Calculated results with some random noise added

Task: estimate the approximate HSE06 result for a nearest-neighbor Mg_Hf–W_Hf pair in monoclinic HfO2.
Answer: (-2/-3) thermodynamic transition level above the valence band edge 4.88 eV